Machine-learning estimates for known or invented materials.

We ran ML-r2SCAN meta-GGA on NbTi2Ta (P4/mmm) and found that its unscreened Drude plasma energy is 4.87 eV.
We ran ML-r2SCAN meta-GGA on TcMn (P4/nmm, tetragonal) and found that its R(650 nm) is 61.4 %.
When Rb2Li2GeTe4 (Ibam, orthorhombic) is calculated with ML-r2SCAN+rVV10, the predicted E_g (direct) is 0.91 eV.
When PbMgTi (F-43m, cubic) is calculated with ML-r2SCAN meta-GGA, the energy separation between the two highest valence bands is 0.025 eV.
We ran ML-r2SCAN meta-GGA on Ba4Ag5Zn2 (P2/m) and found that its mean imaginary dielectric constant ε₂ due to interband transitions at wavelengths of 800 to 2500 nm is 31.2.
When In2Mg2Sr3Ba3 (Cm, monoclinic) is calculated with ML-r2SCAN meta-GGA, the magnetic moment per atom is 0.007 Bohr magnetons per atom.
When Ni3Mg2P (R-3m, rhombohedral) is calculated with ML-r2SCAN meta-GGA, the real part of the dielectric constant at a wavelength of 633 nm is -5.7.
When Mo3WSc17O36 (P1, triclinic) is calculated with ML-r2SCAN meta-GGA, the predicted E_g (direct) is 0.65 eV.
When Y2Mg3Zr4B4Ru2 (Amm2) is calculated with ML-r2SCAN meta-GGA, the DOS at the Fermi level is 0.557 per eV per atom.
When RaCu(CO3)F2 (P63/m) is calculated with ML-r2SCAN+U, the saturation magnetisation μ_0M_s is 0.091 T.
When ZrAg2Cl6 (R-3, rhombohedral) is calculated with ML-r2SCAN + SOC, the conduction band spin splitting parameter α_c is 0.0000 eV Å.
When Sn(100)/NbSi2(0001) is calculated with ML-r2SCAN+rVV10, the interfacial spacing d is 2.42 Å.
We ran ML-HSE06 hybrid DFT on BaPdSe (P63/mmc) and found that its predicted spin-orbit-corrected direct band-gap energy is 0.55 eV.
We ran ML-r2SCAN meta-GGA on Ga2ScRh3Mg3 (P-62m, hexagonal) and found that its −Re(ε)/Im(ε) at a wavelength of 633 nm is 0.15.
We ran ML-r2SCAN meta-GGA on Ga7Y11 (Fm-3m, cubic) and found that its mean acoustic wave velocity is 2.91 km s⁻¹.
When IrYNd5O12 (Fmmm, orthorhombic) is calculated with ML-r2SCAN meta-GGA, the stiffness matrix element C13 is 99 GPa.